compound & symmetry & method & bulk modulus [GPa] \\
\hline
Cd2ZnTeO6 & R3 & ML-DFT-r2SCAN & 142 \\
Ca2 S14 Sb12 Se7 & R$\bar{3}$ & ML-r²SCAN+rVV10 & 30 \\
magnesium nickel iron oxide Mg$_3$Ni$_3$Fe$_2$O$_9$ & P3m1 & ML-r²SCAN+U & 183 \\
Y4CoNi & F-43m & ML-DFT-r2SCAN & 62 \\